Machine-learning estimates, not calculations

With ML-predicted r2SCAN+rVV10, we obtain for P63/mmc Zr(10-11) on Fm-3m CeO2(111) (remark: this method failed a lab check: work of separation) an ideal work of separation of 3.24 J/m². Calculations on trigonal Ge3N4(10-10) with a hexagonal Hf5Al3N(10-10) overlayer with ML-predicted r2SCAN+rVV10 (remark: this method failed a lab check: work of separation) yield an ideal work of separation of 3.65 J/m².